Rough figures, taken from calculations and perturbed at random

Within approximate HSE06, a missing silicon atom paired with a V_Si vacancy in zinc-blende SiC (remark: v_Si–v_Si(0) can rearrange into a lower defect; v_Si–v_Si(-2) can rearrange into a lower defect) is found to have a ε(0/-2) referenced to the valence band edge of 1.98 eV.